Formula  Symmetry  Functional  Result
MgTe₂O₆  Amm2, no. 38  ML-r2SCAN+U  bulk modulus 98 GPa
monolayer BiOI on Au(111)  -  ML-r2SCAN+rVV10  unrelaxed work of separation W_sep 0.43 J/m^2